ML-r2SCAN predicts that CaPd2AlO in Imm2 has a ⟨ε2^inter⟩ (800–2500 nm) of 20.
ML-r2SCAN gives Ca3LaIn2 in Pmc21 a ⟨ε2^inter⟩ (800–2500 nm) of 30.